Learned estimates of DFT results for real and hypothetical materials (not simulated directly):

When WVO3 in R-3 is calculated with ML-r2SCAN+U, the bulk modulus is 205 GPa.
When Bi₆Ge₂LaSi in Pmmn is calculated with ML-r2SCAN+rVV10, the bulk modulus is 41.4 GPa.
We ran ML-r2SCAN+rVV10 on Ca3HgO4 in Cmmm and found that its bulk modulus is 123 GPa.
When Pd₄Sc₈Sr in I4/mmm is calculated with ML-r2SCAN, the bulk modulus is 71 GPa.
We ran ML-r2SCAN on CoHf₂SbSeSi₄ in P4/nmm and found that its bulk modulus is 100 GPa.
When Pb2SiS4 in P21/c is calculated with ML-r2SCAN+rVV10, the bulk modulus is 26.3 GPa.
We ran ML-r2SCAN on Zr4ZnMg3 in Imm2 and found that its bulk modulus is 74 GPa.
We ran ML-r2SCAN on C₃F₁₁N₃Rb₂ in Cm and found that its bulk modulus is 11.5 GPa.